These calculated values have been blurred a little, so none is exact.

With the approximate r2SCAN functional, the segregation energy at the deepest site for the Ta host with I solute at T = 650 K works out to about -1.13 eV.
The segregation energy at the deepest site obtained with approximate r2SCAN for the Al host with I solute at T = 500 K is about -2.2 eV.
Approximate r2SCAN segregation energy at the deepest site for B in Au at 500 K: about -0.6 eV.
The approximate r2SCAN value of the segregation energy at the deepest site for the Ru host with Al solute at T = 600 K is about -0.55 eV.
At the approximate r2SCAN level, the segregation energy at the deepest site for the Pt host with Cr solute at T = 900 K is -0.11 eV.
At the approximate r2SCAN level, the segregation energy at the deepest site for Zr in Al at 450 K is -0.8 eV.
Next is the Ni host with K solute at T = 750 K, where approximate r2SCAN puts the segregation energy at the deepest site at about -1.76 eV.
The approximate r2SCAN prediction for the segregation energy at the deepest site of the Al host with Zr solute at T = 450 K is -0.8 eV.
With the approximate r2SCAN functional, the segregation energy at the deepest site for the Rh host with Co solute at T = 500 K works out to 0.0 eV.
The short answer is that the approximate r2SCAN segregation energy at the deepest site for the Au host with Ni solute at T = 550 K is about -0.06 eV.
In the approximate r2SCAN description of Mo in Rh at 500 K, the segregation energy at the deepest site is about -0.16 eV.
The entry for the Ta host with Hf solute at T = 800 K records the approximate r2SCAN segregation energy at the deepest site as about -0.9 eV.
Density functional theory with approximate r2SCAN puts the segregation energy at the deepest site for the Pt host with Na solute at T = 550 K at -0.83 eV.
The segregation energy at the deepest site obtained with approximate r2SCAN for the Ag host with Ca solute at T = 400 K is about -0.68 eV.
Result for the Ti host with Sb solute at T = 450 K, approximate r2SCAN level, segregation energy at the deepest site: about -0.75 eV.
